Approximate values from a learned model for possibly hypothetical materials.

[ML-HSE06] Sr2US in R-3m: estimated bandgap = 0.00 eV